ML estimates

Calculations on Hf3Nb2Pb3I24 (Immm) with ML-r2SCAN+rVV10 yield an estimated band gap of 0.86 eV. Calculations on C30H10Eu4N26 (P-1) with ML-r2SCAN+rVV10 yield an estimated band gap of 0.00 eV.